Estimates, from a fitted model

ML-estimated elastic constant C12 [GPa]:
Mn2Re 106
CeIn5 36.3
P63/mmc F2 3.57
Sr5Zn2O7 59
Fe0.78V0.22 106
NbPr 50
V0.23Cr0.77 125
In9FeAg4Te15Se2 29.5
BaTa4O11 193
Mn8.4Mo4.6 69
Mo4.25V0.75Si3 161
Cr1.25Te1.75 30.1
Mg0.97Mn0.03O2H2 43.5
AuS3 14.1
Mn0.9Re0.1 77
K6Y2Pd3Br24 11.4